Machine-learning estimates, not calculations

We ran surrogate DFT-HSE06 on P_Ge-Li_i in diamond-cubic germanium and found that its binding energy (positive if they attract) (Fermi level at mid-gap) is -0.38 eV. We ran surrogate DFT-HSE06 on Ga_As-Lu_In in CuAu-I ordered In0.5Ga0.5As (#115) (an ordered alloy) and found that its binding energy (positive if they attract) (Fermi level at the valence band's top) is 0.21 eV. When Mo_In-Ti_In in bixbyite indium oxide is calculated with ML-estimated DFT-HSE06, the binding energy (positive if they attract) (between neutral defects) is -0.29 eV. We ran ML-predicted DFT-HSE06 on C_O-Na_La in A-type lanthanum oxide and found that its binding energy (positive if they attract) (between neutral defects) is 5.09 eV. When La_W-V_W in tungstenite (tungsten disulfide) (#194) is calculated with estimated DFT-HSE06, the binding energy (positive if they attract) (Fermi level at mid-gap) is 1.76 eV. When P_Al-W_La in rhombohedral perovskite lanthanum aluminate is calculated with ML-predicted DFT-HSE06, the binding energy (positive if they attract) (Fermi level at mid-gap) is -0.11 eV. When C_O-Ga_Si in hafnon (hafnium silicate) is calculated with ML-DFT-HSE06, the binding energy (positive if they attract) (C_O(+4) + Ga_Si(-1) → C_O–Ga_Si(+3)) is 3.33 eV. When B_Hf-W_Hf in monoclinic hafnium oxide is calculated with ML-estimated DFT-HSE06, the binding energy (positive if they attract) (between neutral defects) is 3.12 eV. When N_O-W_Al in alpha-alumina is calculated with ML-predicted DFT-HSE06, the binding energy (positive if they attract) (N_O(-1) + W_Al(-1) → N_O–W_Al(-2)) is -0.04 eV. When C_N-Hf_Ga in wurtzite gallium nitride (#186) is calculated with ML-predicted DFT-HSE06, the binding energy (positive if they attract) (C_N(-1) + Hf_Ga(+1) → C_N–Hf_Ga(0)) is 0.5 eV. We ran estimated DFT-HSE06 on C_Sn-Fe_Sn in rutile tin dioxide (#136) and found that its binding energy (positive if they attract) (between neutral defects) is 0.35 eV. We ran surrogate DFT-HSE06 on C on O's site next to Re on Si's site in ZrSiO4 (I41/amd) and found that its binding energy (positive if they attract) (between neutral defects) is 3.3 eV. When Mn_Al-S_N in wurtzite aluminum nitride (#186) is calculated with ML-DFT-HSE06, the binding energy (positive if they attract) (between neutral defects) is 4.03 eV. We ran ML-estimated DFT-HSE06 on Li_Ga-Re_Ga in beta-gallium oxide and found that its binding energy (positive if they attract) (Li_Ga(-2) + Re_Ga(+2) → Li_Ga–Re_Ga(0)) is 1.88 eV. When Y_Ga-V_As in zinc-blende gallium arsenide is calculated with estimated DFT-HSE06, the binding energy (positive if they attract) (between neutral defects) is 0.95 eV. When Ge_Si-Cr_i in α-quartz silica is calculated with ML-estimated DFT-HSE06, the binding energy (positive if they attract) (Fermi level at mid-gap) is 0.24 eV. When Na on Al's site next to O on As's site in zinc-blende AlAs (F-43m) is calculated with surrogate DFT-HSE06, the binding energy (positive if they attract) (between neutral defects) is 2.8 eV. When Be_C-P_C in 4H-silicon carbide is calculated with ML-predicted DFT-HSE06, the binding energy (positive if they attract) (Be_C(-1) + P_C(+1) → Be_C–P_C(0)) is 0.69 eV. When Ga_Sc-Mn_Sc in cubic scandium oxide (#206) is calculated with surrogate DFT-HSE06, the binding energy (positive if they attract) (Ga_Sc(0) + Mn_Sc(-1) → Ga_Sc–Mn_Sc(-1)) is 0.11 eV. We ran ML-predicted DFT-HSE06 on a vacancy of Zn next to interstitial N in wurtzite ZnO (P63mc) and found that its binding energy (positive if they attract) (v_Zn(0) + N_i(+2) → v_Zn–N_i(+2)) is 3.58 eV. We ran surrogate DFT-HSE06 on N on O's site next to Si on Sr's site in tetragonal SrTiO3 (I4/mcm) and found that its binding energy (positive if they attract) (Fermi level at the conduction band's bottom) is 0.28 eV. When Ga replacing P paired with an interstitial vanadium atom in zinc-blende indium phosphide (#216) is calculated with ML-predicted DFT-HSE06, the binding energy (positive if they attract) (Ga_P(-1) + vanadium_i(+1) → Ga_P–vanadium_i(0)) is 1.49 eV. When F_O-Li_i in alpha-beryllium oxide is calculated with surrogate DFT-HSE06, the binding energy (positive if they attract) (between neutral defects) is 3.34 eV. We ran estimated DFT-HSE06 on Fe on Hf's site next to interstitial H in HfZrO4 (Pc) (an ordered alloy) and found that its binding energy (positive if they attract) (Fe_Hf(-3) + H_i(-1) → Fe_Hf–H_i(-4)) is -0.02 eV.